Estimates from a network trained on simulations for materials that may not exist:

Calculations on P63/mmc WSe2(0001) on R3m BaTiO3(11-20) with ML-r2SCAN+rVV10 with HSE06 band edges yield a valence offset (film less substrate) of 2.03 eV.
With ML-r2SCAN+rVV10 with HSE06 band edges, we obtain for R-3m KErS2(0001) on F-43m GaAs(111)A, fit 2 (remark: 4f levels left out) a valence offset (film less substrate) of 0.78 eV.
With ML-r2SCAN+rVV10 with HSE06 band edges, we obtain for P2_1/c TaON(11-1) covered by Pnma NdRhO3(001) (remark: 4f levels left out) a valence offset (film less substrate) of 0.10 eV.
Calculations on P4/nmm SnO(001) on Cmcm CaSeO4(010) with ML-r2SCAN+rVV10 with HSE06 band edges yield a valence offset (film less substrate) of 4.49 eV.
With ML-r2SCAN+rVV10 with HSE06 band edges, we obtain for P-62m SrAs(10-10) on I-42d CuGaSe2(101), fit 2 a valence offset (film less substrate) of 0.45 eV.
Calculations on Fm-3m SrF2(111) covered by P-3m1 MgBr2(0001), coincidence cell 2 with ML-r2SCAN+rVV10 with HSE06 band edges yield a valence offset (film less substrate) of 1.38 eV.
With ML-r2SCAN+rVV10 with HSE06 band edges, we obtain for I-42d ZnCN2(110) on P63/mmc MoTe2(0001) a valence offset (film less substrate) of -2.03 eV.
Calculations on R-3m Bi2Se3(0001) covered by P6_3/mmc Zr2N2S(0001) with ML-r2SCAN+rVV10 with HSE06 band edges yield a valence offset (film less substrate) of 0.19 eV.